Machine-learning estimates, not calculations

Task: estimate the estimated HSE06 hybrid DFT result for an interstitial Be atom next to an interstitial H atom in 4H-silicon carbide.
Answer: complex binding energy ((Be_i–H_i)[+] from Be_i[2+] + H_i[-], energy released on pairing) 2.3 eV